Wherever a method is named below, the value is a machine-learned estimate of what it would give, not a calculation or measurement. Some random noise has been added.

With exchange and correlation described by ML-estimated HSE06, the pair dissociation energy (energy needed to split the neutral pair into isolated neutral defects) for a pair of adjacent defects in SiGe, ordered as zinc blende (the real alloy is random) comprising the W-on-Si substitution and Al occupying one Ge site is 0.0 eV.
For a system consisting of interstitial Li adjacent to the H-on-Ge substitution in SiGe (F-43m) (remark: all defects neutral), the ML-estimated HSE06 pairwise binding energy is about 1.5 eV.
For a single F atom replacing Ge and interstitial Ni side by side in Ge, the neutral-pair binding energy (positive when the pair is more stable than its separate neutral parts) expected from ML-estimated HSE06 is 1.7 eV.
ML-estimated HSE06 puts the cluster binding energy (isolated neutral vacancy and dopants minus the neutral cluster) for the dopant-decorated vacancy Al2Zn2V in silicon at 5.7 eV.
The ML-estimated HSE06 result for the binding energy (cost of moving the two defects far apart, all species neutral) of substitutional Fe on the Ge site adjacent to an extra N atom between lattice sites in Ge is 1.8 eV.
If ML-estimated HSE06 is used for the Au interstitial held at the vacancy-dopant cluster Zn2V in silicon, the resulting capture energy (drop in energy on adding one neutral interstitial to the neutral cluster) is about 4.54 eV.
The ML-estimated HSE06 total binding energy (energy released on assembling the neutral cluster from isolated neutral defects) for a vacancy decorated with two S and one In on adjacent substitutional sites in germanium is 5.7 eV.
What does ML-estimated HSE06 give for the neutral-state binding energy of the first-neighbour pair formed by substitutional Ta on the Ge site and the S_i defect in SiGe (F-43m)? about 1.5 eV.
If you need the stepwise interstitial binding energy for interstitial Sc bound to the dopant-decorated vacancy NV in Si (Fd-3m) (remark: all defects neutral), ML-estimated HSE06 gives 4.3 eV.
We consider Pt at a site normally held by Ge in the first coordination shell of one Mn atom in an interstitial position in Ge, for which the ML-estimated HSE06 complex binding energy (sum of the two neutral formation energies minus that of the neutral pair) is 1.6 eV.
For Si containing Pd at an interstitial site attached to the dopant-decorated vacancy Ge4V (remark: all defects neutral), ML-estimated HSE06 gives the stepwise interstitial binding energy as 3.0 eV.
